SrCuScSe3 [P21/m], zirconium replacing scandium (ZrSc), at the defect's most favorable μ limit by ML-r2SCAN with HSE06 band edges (remark: further charges may be stable) => charge-state +1 formation energy (E_F at the VB maximum) -0.39 eV
BiNi2Te2 [F222] by ML-r2SCAN+rVV10 => T_D 203 K